Machine-learning estimates, not calculations

* P4/mmm MnPt(110) on Pnma MoGe2(001): estimated r²SCAN+rVV10 separation work 3.23 J m-2
* TiC(110) (rock salt type)–Ti(0001) interface: estimated r²SCAN+rVV10 (remark: this method has passed no lab check, and failed one on pairs that react) ideal work of separation (W_sep) 5.69 J m-2